NbON (space group No. 14), Cl incorporated on the O sublattice (Cl<sub>O</sub>) by ML-r2SCAN with HSE06 band edges (remark: further charges may be stable) => transition level above valence band (+1/0) 2.76 eV
δ-MoN-structured MoN(10−11) covered by NiAl(110) by ML-r2SCAN+rVV10 (remark: this method failed a lab check) => work of separation 3.02 J/m²
NiZn<sub>4</sub>O<sub>5</sub> (space group No. 9), neutral vacant O site (Va<sub>O</sub>), O-rich conditions by ML-DFT (r2SCAN) => formation energy 3.75 eV
LaTiSbP (space group P-6m2) by ML-DFT (r2SCAN) => plasma frequency 2.42 eV
amorphous Fe58Si37Sr5 oxynitride with 20% N by ML-DFT (r2SCAN) (remark: a learned potential made the glass) => static dielectric constant 10.3
CsLi<sub>6</sub>Hf<sub>12</sub>B<sub>32</sub> (space group No. 44) by ML-DFT (r2SCAN) => formation energy -0.80 eV/atom
CaGeO<sub>2</sub>(0001) (space group No. 166) by ML-r2SCAN+rVV10 => ionization potential 5.39 eV
amorphous Mg<sub>37.6</sub>Hf<sub>4.6</sub>Ti<sub>3.7</sub>O<sub>54.1</sub> by ML-r2SCAN with HSE06's shift (remark: a learned potential made the glass; this method failed a lab check) => estimated Tauc gap 4.54 eV
As (space group No. 166), Co at infinite dilution by ML-r2SCAN+rVV10 => heat of solution from its element 0.95 eV
Nd<sub>3</sub>NiSc<sub>10</sub> (space group No. 47) by ML-DFT (r2SCAN) => plasma frequency 1.66 eV
Na<sub>14</sub>Cd<sub>2</sub>O<sub>9</sub> (space group No. 147), N incorporated on the O sublattice (N<sub>O</sub>), under the most favorable growth conditions for the defect by ML-r2SCAN with HSE06 band edges (remark: further charges may be stable) => formation energy with Fermi level in mid gap 3.19 eV
amorphous IrTiBC (atomic ratio Ir:Ti:B:C = 61:18:6:15, mass density 2.835 g cm⁻³) by ML-r2SCAN+rVV10 (remark: a learned potential made the glass) => formation energy -0.09 eV/atom